The following values are all machine-learning estimates of the named functional's results, rather than calculations or measurements. Some random noise has been added.

When the Ni(001)-on-RuO2(110) (rutile structure) interface carrying Zr at a coverage of 0.54 ML (remark: not checked against measurements) is treated with ML-r2SCAN, the relaxed separation energy per unit area is about 2.3 J/m2.
What does ML-HSE06 give for the pairwise binding energy of a pair of adjacent defects in GaN comprising Te at a site normally held by N and substitutional P on the N site (remark: all defects neutral)? about 1.0 eV.
If ML-r2SCAN is used for Sn(100) bonded to HfN(001) (rock salt structure) with a sheet density of 7.1e14 H atoms per cm² in between (remark: not checked against measurements), the resulting work of separation after relaxation is 0.9 J/m2.
Checked the ML-r2SCAN best-site segregation energy for the Zn_i defect at the plane of contact between Y2In and SiGe(001) (remark: an idealized interface) and got about -2.9 eV.
In ML-r2SCAN, the best-site segregation energy (interface minus semiconductor interior) associated with a single Be atom replacing Si at the junction of Ti3Rh5 (relaxed from COD 1523696) and Si(111) (remark: an idealized interface) is about -2.3 eV.
System: the vacancy-dopant cluster Ga4V in Ge after capturing interstitial Mn; functional: ML-HSE06; trap binding energy (last interstitial only, all species neutral, positive if trapped): 2.3 eV.
In the case of Cu(001) bonded to Sr-ended cubic perovskite-type SrMoO3(001) with Si at 14.0 atoms per nm² in between (remark: this method has passed no lab check, and failed one on pairs that react), the interfacial work of separation (both surfaces relaxed, impurity retained by the one that binds it more strongly) from ML-r2SCAN+rVV10 is 1.10 J/m².
The value we adopt for the ML-r2SCAN+rVV10 separation energy per unit area (after relaxation, impurity kept on the side that minimizes the energy) of zircon-type ScPO4(100) covered first with O at 1/3 monolayer coverage and then with Co(0001) (remark: this method failed a lab check: a work of adhesion's change between two substrates) is 0.35 J/m².
The value we adopt for the ML-r2SCAN segregation energy per dopant atom of the Zr_i defect at the junction of W and Ge(110) (remark: an idealized interface) is -3.0 eV.
The ML-HSE06 data give the incremental interstitial binding energy for the dopant-decorated vacancy Mg4V in germanium after capturing interstitial Ta (remark: all defects neutral) as 2.5 eV.
The capture energy (drop in energy on adding one neutral interstitial to the neutral cluster) obtained with ML-HSE06 for a monovacancy with three Se substituted in its first shell in Si (Fd-3m) with S at an interstitial site attached is 2.02 eV.
For the amorphous Y0.8Al0.2O1.5/Si(001) interface with a substitutional In atom (remark: an idealized interface; a learned potential made the glass), ML-r2SCAN gives the dopant segregation energy as -0.19 eV.
ML-HSE06 | the vacancy-centred Sn3V cluster in Ge (Fd-3m) (remark: all defects neutral) | total vacancy-dopant binding energy | 2.0 eV
With ML-r2SCAN, the segregation energy (final minus initial energy as the dopant leaves the semiconductor interior for the best interface site) for the In_Si substitutional defect where ScGa (relaxed from COD 2310243) meets SiGe(110) (remark: an idealized interface) is -1.1 eV.
Estimated neutral-pair binding energy (positive when the pair is more stable than its separate neutral parts) for Si on the Ga sublattice and a single Mg atom replacing Ga on neighbouring sites in GaP (ML-HSE06): 2.4 eV.
With exchange and correlation described by ML-HSE06, the neutral-state binding energy for a pair of adjacent defects in BN (P63/mmc) comprising a single Sb atom replacing B and an interstitial Cl atom is about 3.92 eV.
Applied to interstitial C directly beside substitutional Bi on the Ga site in zinc-blende GaAs, ML-HSE06 gives the binding energy (neutral pair relative to its separate neutral parts, positive if bound) as 1.2 eV.
Checked the ML-HSE06 pairing energy (isolated neutral defects minus neutral pair, positive if bound) for Li at a site normally held by Mo adjacent to As substituting for Se in monolayer MoSe2 and got 0.5 eV.
